{"formula": "Au(111) on TaSi2(0001) (C40 structure)", "xc": "ML-r2SCAN+rVV10", "remark": "this method failed a lab check", "work of separation [J/m²]": 2.8}